ML-HSE06 gives EuB2S5 [P-421m] a birefringence of 0.14.
ML-r2SCAN predicts that CuIn$_{12}$Lu$_{4}$ [Im-3m] has an interband ε2 (1.25 eV) of 50.
ML-r2SCAN predicts that La$_{6}$RuSn$_{2}$ [Fm-3m] has a unscreened plasma energy of free electrons of 3.1 eV.
ML-r2SCAN predicts that TiSi4Cr [P4/mmm] has a log moment slope with log volume of 6.6.
ML-r2SCAN gives B$_{2}$O$_{12}$Ti$_{3}$Y$_{2}$ [Pmm2] (temp. 300 K) a median speed (heat carriers) of 3.7 km/s.
ML-r²SCAN with spin–orbit coupling predicts that H29C28I2N10Cl [P21/c] has a r2SCAN gap with the coupling of 2.4 eV.
ML-r2SCAN predicts that In$_{6}$O$_{21}$Pt$_{4}$Zr$_{2}$ [Fd-3m] has an electron Frohlich coupling of 1.3.
ML-r²SCAN+rVV10 shifted to the HSE06 gap gives SrCaHf2S8 [P-1] a refractive index at 589 nm of 2.7.